Calculated results with some random noise added

formula & system & method & binding energy (positive if they attract) (between neutral defects) [eV] \\
\hline
silicon & substitutional gallium neighboring substitutional tin & approximate HSE & -0.27 \\